Surrogate-model predictions for known or invented materials:

chromium tetrafluoride (P4_2/mnm), strontium incorporated on the chromium sublattice, under the most favorable growth conditions for the defect by ML-r2SCAN with HSE06 band edges (remark: further charges may be stable) => formation energy with the Fermi level at midgap 4.80 eV
KY3VNb3O14 (R-3m) by ML-r2SCAN+U => E_form -3.26 eV atom⁻¹
La2V2Bi2O11 (Imm2) by ML-hybrid DFT (HSE06) => predicted E_g 4.11 eV
Sb2SiSe5 (Cmc21) by ML-r2SCAN+rVV10 (remark: without LO-TO splitting) => top zone-centre optical mode 458 cm⁻¹
Tl2SCl2Br4 (I4/m) by ML-r2SCAN+rVV10 => effective mass of holes 1.64 mₑ
perovskite TlCrO3 by ML-hybrid DFT (HSE06) => predicted E_g 1.37 eV
HfN (P63/mmc), (10-10) surface by ML-DFT (r2SCAN) => surface formation energy 2.09 J/m2
amorphous Ta30Te44Ge26 by ML-r2SCAN with HSE06's shift (remark: a learned potential made the glass; this method failed a lab check) => predicted Tauc bandgap E_g 1.38 eV